Br in Mo at 400 K / ML-DFT-r2SCAN / free energy of grain boundary segregation -1.82 eV